Machine-learned estimates follow: all values approximate what the named method would give, and none is a calculation or measurement. Some random noise has been added.

The short answer is that the ML-estimated HSE06 pair binding energy (energy of the isolated neutral defects minus that of the neutral pair) for monolayer MoSe2 containing Cl on the Se sublattice and Te at a site normally held by Se as nearest neighbours is 0.31 eV.
Turning to the Al(111)/B-ended aluminium diboride-type TaB2(0001) interface with 0.11 ML of C (remark: this method has passed no lab check, and failed one on pairs that react), the ML-estimated r2SCAN+rVV10 work of adhesion (energy per area to part the interface into relaxed surfaces, leaving the impurity where the energy is lower) amounts to 2.48 J/m2.
The pair binding energy that ML-estimated HSE06 assigns to the nearest-neighbour configuration of one Sb atom in place of a host S atom and the Pd adatom in monolayer WS2 (remark: all defects neutral) is 1.84 eV.
The ML-estimated HSE06 prediction for the pairing energy (isolated neutral defects minus neutral pair, positive if bound) of the first-neighbour pair formed by the Mo monovacancy and a single Au atom replacing Mo in monolayer MoS2 is 0.7 eV.
